Machine-learning estimates, not calculations

Task: estimate the ML-estimated r2SCAN+rVV10 result for cubic CaS(100) with a fcc Ni(111) overlayer (remark: this method failed a lab check: work of separation).
Answer: work of separation 1.2 J/m²

Task: estimate the ML-estimated r2SCAN+rVV10 result for orthorhombic In₄Te₃(010) with a cubic CaTe(100) overlayer.
Answer: work of separation 0.3 J/m²